Values estimated by a neural network for real and hypothetical materials.

- Sr8Pu6MgCuO24 (space group Im-3m): ML-r2SCAN+U electron effective mass 4 m_e